Estimates, from a fitted model

ML-estimated bandgap [electron volts]:
Al₁.₉₉Ag₀.₀₃S₂.₉₇ 3.74
CsIO₂Cl₂ 3.76
orthorhombic Ca₃Er₂P₄Se₁₆ (space group Pbcn) 1.99
Bi₀.₀₃Sb₀.₉₇I₃ 2.09
Sr₂PbSeO₆ 3.29
Nb₁₁(CuO₆)₅ 1.79
Rb₃Zn₂In₃Se₈ 2.33
V₃In₂O₉ 1.27